Task: estimate the ML-DFT (r2SCAN) result for GaMg₂Zn (P2₁/m).
Answer: shear modulus μ 29 GPa